Q: What does ML-r2SCAN give for the V3Ba/alumina interface, with 7 interfacial O atoms per nm² (remark: a learned potential made the glass; this method failed a lab check)?
A: The effective workfunction Φ_eff is 3.20 eV.